Surrogate-model predictions

| formula | symmetry | system | functional | remark | result |
|---|---|---|---|---|---|
| zinc-blende ZnSe | - | Li-on-Zn substitution as a nearest neighbour of I substituting for Se | estimated HSE06 | - | binding energy (positive if they attract) (I_Se(+1) + Li_Zn(-1) → I_Se–Li_Zn(0)) 0.66 eV |
| β-Si3N4 | - | Be-on-Si substitution in the first coordination shell of a single Fe atom replacing Si | estimated HSE06 | shallow levels aren't counted | thermodynamic charge transition level (-3/-4) from the valence band 4.94 eV |
| wurtzite GaN | - | nearest-neighbour configuration of the As_N substitutional defect and substitutional Hf on the Ga site | ML-HSE06 | - | neutral binding energy -0.17 eV |
| zinc-blende BAs | - | Cl_As-K_B pair | estimated HSE06 | shallow levels aren't counted | ε(+2/+1) measured down from the conduction band edge 1.74 eV |
| h-BN | - | B on N's site next to interstitial Li | surrogate HSE06 | - | binding energy for E_F pinned at the conduction band's bottom 2.38 eV |
| ZrO2 | P21/c | Fe migration by the interstitial mechanism, monoclinic, charge +1 | ML-estimated r2SCAN | - | migration barrier 2.72 eV |
| HfO2 | - | diffusing Al interstitials carrying total charge -1, polar orthorhombic | estimated r2SCAN | - | long-range migration barrier 1.53 eV |
| diamond-cubic Ge | Fd-3m | complex of the C interstitial and As occupying one Ge site at nearest-neighbour separation | ML-estimated HSE06 | - | binding energy (positive if they attract) (between neutral defects) 0.71 eV |
| cassiterite (SnO2) | - | Zr-on-Sn substitution and one C atom in place of a host O atom on neighbouring sites | surrogate HSE06 | - | binding energy (positive if they attract) (C_O(+2) + Zr_Sn(0) → C_O–Zr_Sn(+2)) 0.13 eV |
| zinc-blende GaAs | - | one Br atom in place of a host As atom and a vacant As site on neighbouring sites | ML-predicted HSE06 | - | binding energy associated with Br_As(+2) + v_As(-1) → Br_As–v_As(+1) 1.02 eV |
| diamond cubic Si | - | Ge in place of one Si atom paired with a Pd_Si substitution | ML-estimated HSE06 | - | binding energy (attraction positive) for Ge_Si(0) + Pd_Si(0) → Ge_Si–Pd_Si(0) 0.1 eV |
| ZnTe | F-43m | C_Te with a neighbouring V_Te with charge -2, zinc-blende | ML-estimated r2SCAN | - | migration enthalpy 2.13 eV |